Sc5Ga2O3 (#166) by ML-r²SCAN => lowest plasmon 12.6 eV
Y3Ti4Ga2CoPd3 (P4/mmm) by ML-r²SCAN => permittivity at 633 nm (ε2) 19.7
YScO3(100) grown on AlAs(100) by ML-r²SCAN+rVV10 with HSE06 band edges => conduction offset (film less substrate) 1.28 eV
Bi2In4S9(001) grown on Bi2TeO6(010) by ML-r²SCAN+rVV10 with HSE06 band edges => conduction offset (film less substrate) 0.71 eV
Sr3Pd3Ga (C2/m) by ML-r²SCAN => lowest plasma frequency 2.12 eV
Ca2Pd2As (Immm) by ML-r²SCAN => unscreened plasma energy of free electrons 3.84 eV
Cd3In2S6 (#146) by ML-r²SCAN => r2SCAN gap without the coupling 1.65 eV
CaZrAl3 (#63) by ML-r²SCAN => absorption of a small sphere in water (700 to 1350 nm) 5.63 μm²/μm³
La4MnTe7 (#8) by ML-r²SCAN+rVV10 => largest spin moment within a sphere 4.45 μB
Rh2IrPt2 (I4mm) by ML-r²SCAN => magnetisation 0.058 T
hexagonal BN(0001) grown on SrCuAs(10-10) by ML-r²SCAN+rVV10 with HSE06 band edges => conduction offset (film less substrate) 1.34 eV
Y2Ni2Sn (#65) by ML-r²SCAN => Poisson ratio 0.332
Hf5Al3N(0001)/NbB(010) junction by ML-r²SCAN+rVV10 => shortest distance across 2.49 Å
Al16Sn5Bi4As15 (#123) by ML-r²SCAN => least unscreened plasma energy over polarisations 0.56 eV
YZnRhSi2 (#119) by ML-r²SCAN => mean sound speed 3.70 km/s
SrMg3Cu2B12 (#160) by ML-r²SCAN => absorption of a small sphere in water (700 to 1350 nm) 8.44 μm²/μm³
Hf2Sc5InNiAu (R3m) by ML-r²SCAN => resistivity times mean free path 24.7 ×10⁻¹⁶ Ω m²
Y20Co6Si5Ge3 (Pmm2) by ML-r²SCAN => reflectance (650 nm) 50.5 %
Sc2PtIn (#69) by ML-r²SCAN => resistivity times mean free path along worst axis 19.4 ×10⁻¹⁶ Ω m²
YV2P2 (#139) by ML-r²SCAN => longitudinal sound speed 6.42 km/s
MgSeO4 (#88) by ML-r²SCAN => total infrared intensity 3030 km/mol
ZrCrPt2 (Cmcm) by ML-r²SCAN => interband ε2 (3 eV) 18.1
NbVMn4 (#216) by ML-r²SCAN => elastic constant (C12) 30 GPa
PdSnMo (#216) by ML-r²SCAN => states at Fermi level with spin-orbit coupling 0.636 per eV per atom
YPd2Sr2 (#139) by ML-r²SCAN => interband ε2 (3 eV) 6.59
W5Si3 on Si(001) by ML-r²SCAN with HSE06 band edges (remark: this method failed a lab check) => hole barrier 0.55 eV
BiScO3(010)/Ca3WO6(010) junction by ML-r²SCAN+rVV10 => interface dipole 0.63 eV
Tl4CeS4 (C2/m) by ML-r²SCAN+rVV10 and r²SCAN => electron Frohlich coupling 6.9
SrCaZr2N4 (#99) by ML-r²SCAN => zero point energy 59.1 meV/atom
La2Zr2O7 pyrochlore, point defect V_La^×, at the La-rich extreme by ML-r²SCAN => change of net moment 1.05 μB
Y6CN5 (#107) by ML-r²SCAN => absorption of a small sphere in water (400 to 700 nm) 13.1 μm²/μm³
CuAl2Cr3S8 (#160) by ML-r²SCAN => hole density of states mass 4.1 m_e